We used a machine-learned model to estimate what the named method would give for every value below; these are not calculations or measurements. Some random noise has been added.

[ML-estimated r²SCAN] The interface segregation energy for ScPd₂Ga (relaxed from COD 1523491) on Si(001) with one sodium atom in an interstitial position at the interface (remark: an idealized interface) is about -1.1 eV.
The ML-estimated HSE value of the binding energy E_b (neutral defects, energy cost of separating the pair) for a vacancy of Se next to B on Zn's site in zinc-blende ZnSe (F-43m) is 0.9 eV.
With ML-estimated r²SCAN, the separation energy per unit area (after relaxation, impurity kept on the side that minimizes the energy) for a film of Re(0001) on WO₃(010) with 0.18 ML of chlorine at the interface (remark: not checked against measurements) is 0.3 J/m^2.
Going by ML-estimated HSE, the interstitial trapping energy for nitrogen at an interstitial site held at the vacancy-dopant cluster Bi4V in diamond cubic Si (Fd-3m) (remark: all defects neutral) should be about 0.7 eV.
ML-estimated r²SCAN puts the interfacial work of separation (both surfaces relaxed, impurity retained by the one that binds it more strongly) for the Ba(110)/Zr-terminated ZrB₂(0001) stack with 9.6e14 fluorine atoms per square centimetre between the layers (remark: not checked against measurements) at 0.8 J/m^2.
When interstitial Co next to interstitial O in theta-Al2O3 (C2/m) is treated with ML-estimated HSE, the pair binding energy (neutral defects, energy released on pairing) is 4.17 eV.
The ML-estimated r²SCAN data give the interfacial dopant segregation energy for YSb on Si(111) with carbon occupying one Si site at the interface (remark: an idealized interface) as about -1.06 eV.
For RhSi on Si(001) with an interstitial gold atom at the interface (remark: an idealized interface), the interfacial segregation energy at the ML-estimated r²SCAN level of theory is -2.05 eV.
The segregation energy (final minus initial energy as the dopant leaves the semiconductor interior for the best interface site) for a single palladium interstitial at the buried interface of In-covered Ge(111) (remark: an idealized interface), according to ML-estimated r²SCAN, is -2.2 eV.
Property: dopant segregation energy; system: interstitial sodium sitting between the Y (hcp) film and the Si(111) surface (remark: an idealized interface); ML-estimated r²SCAN value: -0.4 eV.
The ML-estimated r²SCAN data give the segregation energy (final minus initial energy as the dopant leaves the semiconductor interior for the best interface site) for the VN (rock salt)/Si(110) heterointerface hosting interstitial iron (remark: an idealized interface) as about -1.28 eV.
The ML-estimated r²SCAN result for the relaxed adhesion energy (work per area to split the interface, minimized over which surface keeps the impurity) of NiGe(210) coated with Cr(110), with 8.0 atoms/nm² of hydrogen at the boundary (remark: not checked against measurements) is 2.3 J/m^2.
Entry for Ti-terminated TiB₂(0001) covered first with hydrogen impurities at 2.9e14 cm⁻² and then with Zr(0001) (remark: not checked against measurements): ML-estimated r²SCAN work of separation after relaxation = 3.50 J/m^2.
For the relaxed work of separation of the Ga(010)/TaB(111) junction incorporating nitrogen impurities at 9.8e14 cm⁻² (remark: not checked against measurements), ML-estimated r²SCAN yields 1.41 J/m^2.
System: Pt(001) deposited over boron impurities at 7.0e14 cm⁻² on TeO₂(101) (remark: not checked against measurements); functional: ML-estimated r²SCAN; relaxed separation energy per unit area: about 1.0 J/m^2.
